At the ML-r2SCAN shifted to the HSE06 gap level, RaNiClO6 (P312) shows a direct absorption onset at α = 1 μm⁻¹ of 2.34 eV.
According to ML-DFT (r2SCAN), Ca2ZnGe4IrOs2 (P-3m1) has a largest principal value of ω_p of 4.04 eV.